Surrogate-model predictions

Task: estimate the ML-estimated HSE06 result for the Hf_Ga-Cu_i complex in beta-Ga2O3 [C2/m].
Answer: binding energy (positive if they attract) (Hf_Ga(+1) + Cu_i(-1) → Hf_Ga–Cu_i(0)) 0.86 eV